Estimates, from a fitted model

# ML-estimated thermal conductivity [W/(m K)]; ML-estimated average atomic volume [Å³ per atom]; ML-estimated Debye temperature [kelvin]; ML-estimated bulk modulus [GPa]
TlCaH3 = 8 15.20 239 29.5
Ce3Ti2Bi3S6O7 = 1.1 18.21 273 80
Cr2Co3S2 = 3.1 12.67 412 139
La2FeGaO6 = 4.3 12.07 463 173
KBeSb = 9 27.5 281 31.2
InPtO3 = 11 11.76 373 226
GaO3Sm (Pnma) = 6.0 11.32 517 185
Ag2As2Br2O5 = 1.0 17.15 207 37.9
Sr4BeZn6Sn2P10 = 1.7 21.3 338 61
Hf2NiBi3 = 6.7 23.7 186 79
Na3S4Ta (I-43m) = 1.1 22.7 214 24.8
Sr4EuIn3O10 = 2.4 14.99 369 114
ErAgMo2O8 = 1.7 13.37 301 99
Tm1.85Gd0.15NiAs2 = 2.2 19.94 294 95
AgSbI4 = 0.28 37.2 109 15.7
DySb0.8P0.2 = 7.9 27.8 250 69
Sc0.02Al0.98N = 47 10.51 936 204
Cs2Zr6Sb3 = 2.6 28.5 197 51
Ta0.3V0.7B1.92 (P6/mmm) = 65 8.18 875 274
Ba6O5Te = 1.6 25.4 207 53
Y0.99Sc0.01NbO4 = 3.1 12.30 480 167
AgY0.87In0.13F4 = 1.2 13.72 299 83
MgFe6Ga6 = 8 13.95 387 125
As4N6O = 7.2 15.24 322 45.6
Sr0.2Cd0.8F2 = 1.5 13.51 320 90
Zr0.5Ti0.5CoSb = 12 17.84 399 131
PdSn3O8 = 21 11.53 508 196
Te5As = 9 31.5 148 27.3
RuPtBr5 = 1.4 27.1 131 15.6
GeMgP2 = 21 21.9 400 71
BeSb = 15 19.03 361 71
Y2ZnS4 = 3.1 23.6 312 72